These calculated values have been blurred a little, so none is exact.

For a vacant strontium site neighboring scandium on the titanium site in antiferrodistortive TiSrO₃ (remark: sensitive to the host's soft mode; the perfect host can distort, which the reference lacks; the host may rearrange around Sc_Ti–v_Sr(0)), the metastable (0/-1) defect level below the bottom of the conduction band expected from approximate HSE06 hybrid DFT is about 2.3 eV.
Approximate r2SCAN meta-GGA | the In₀.₅Ga₀.₅P/GaAs(001) interface | valence band offset Ev(In₀.₅Ga₀.₅P) − Ev(GaAs) | -0.35 eV
Note on F on O's site next to N on O's site in monoclinic HfO2 (P21/c): binding energy of the complex (energy cost of separating the pair) for neutral pair from neutral constituents with approximate HSE06 hybrid DFT is 4.12 eV.
System: Mo migration by the interstitial mechanism in ZnTe (F-43m, zinc-blende, charge 0) (remark: The search reached its limit of time before it had tried every likely hop, so a lower path is likelier than usual; At the highest saddle the closed shell isn't the lowest electronic state; If the spin changes on the way, to 4 unpaired electrons, the barrier in r2SCAN could be as low as 0.58 eV; If the spin changes on the way, to 4 unpaired electrons, the barrier in HSE06 could be as low as 0.59 eV; If the spin changes on the way, to 2 unpaired electrons, the barrier in r2SCAN in the smaller cell could be as low as 1.16 eV); functional: approximate HSE06 hybrid DFT; 3D migration barrier: about 1.81 eV.
For the Gibbs energy of GB segregation of the Ir(W) alloy at 600 K, approximate r2SCAN meta-GGA yields about -0.27 eV.
Turning to Na0.5Ag0.5NbO3/LaAlO3 on Na0.5Ag0.5NbO3(001) (remark: this method failed a lab check: barrier for electrons), the approximate dielectric-dependent hybrid with spin–orbit coupling conduction band offset Ec(second layer) − Ec(first layer) amounts to about 2.02 eV.
Approximate HSE06 hybrid DFT predicts the segregation energy from bulk GaN for Bi in place of N at the interface of In0.25Ga0.75N on GaN(0001) (2.85×10¹⁴ per cm²) to be about -0.7 eV.
For the Y₀.₅La₀.₅AlO₃/Sr₀.₅Ba₀.₅TiO₃ heterojunction on Ba₀.₅Sr₀.₅GeO₃(001), approximate dielectric-dependent hybrid with spin–orbit coupling gives the valence band offset Ev(first layer) − Ev(second layer) as about -0.28 eV.
For Mg substituting for Al or In at the In₀.₅Al₀.₅As/InP(001) interface (0.72×10¹⁴/cm²), the approximate r2SCAN meta-GGA segregation energy from bulk In₀.₅Al₀.₅As is about -0.03 eV.
In approximate r2SCAN meta-GGA, the unrelaxed W_sep associated with crystalline Ir3Ni on amorphous Al2O3 with 4.5 O/nm² between them (remark: a learned potential made the glass) is about 0.74 J m-2.
Modelling Sn in place of Al, Ga or In at the interface of In0.5Al0.5As on In0.5Ga0.5As(001) (1.44×10¹⁴ per cm²) with approximate HSE06 hybrid DFT, one finds that the site-energy difference ΔE (In₀.₅Al₀.₅As interior − In₀.₅Ga₀.₅As interior) is 0.19 eV.
Result for Fe in place of Al, Ga or In at the interface of In0.5Al0.5As on In0.5Ga0.5As(001) (1.44×10¹⁴ per cm²), approximate HSE06 hybrid DFT level, segregation energy from bulk In₀.₅Ga₀.₅As: about 0.0 eV.
We report the approximate r2SCAN (Ansatz, on VASP's structure, k points: 4, spin orbit: False) segregation energy relative to the bulk for Sb for Si in plane 3 (site 2, with 2 Ge and 2 Si as neighbours) at a contact of amorphous Ti0.50(Si,Ge)0.50 on Si0.5Ge0.5, sample 12 as -0.8 eV.
For interstitial palladium diffusion in zinc-blende BAs (neutral), the 3D migration barrier expected from approximate HSE06 hybrid DFT is about 0.93 eV.
